Properties predicted by machine learning for materials that may not exist (not calculations)

[ML-r2SCAN meta-GGA] TiMoCu2 [#26]: volume = 13.7 Å³/atom
[ML-r2SCAN meta-GGA] CaRhB14 [#74]: volume = 8.23 Å³/atom
[ML-HSE06 hybrid DFT] Sr3Ca2BAlSn5O18 [#11]: volume = 12.4 Å³/atom
[ML-r2SCAN meta-GGA] Fe8Ni2GeAs [#123]: volume = 12.2 Å³/atom
[ML-r2SCAN meta-GGA] Ti2CoSn2 [#12]: volume = 18.1 Å³/atom
[ML-r2SCAN meta-GGA] Ca2Ni3CuP4 [#115]: volume = 14.7 Å³/atom
[ML-r2SCAN meta-GGA] Sr2Mg2Bi3 [#12]: volume = 33.5 Å³/atom
[ML-r2SCAN meta-GGA] Cu2Au5Zn2 [C2/m]: volume = 15.6 Å³/atom
[ML-HSE06 hybrid DFT] Na4Se3S [P3m1]: volume = 25.6 Å³/atom
[ML-r2SCAN+U] LiInTi2V2O8 [#20]: volume = 11.0 Å³/atom
[ML-r2SCAN meta-GGA] La2Ru2Ga [#71]: volume = 21.8 Å³/atom
[ML-r2SCAN meta-GGA] RaPtSeO6 [#149]: volume = 14.7 Å³/atom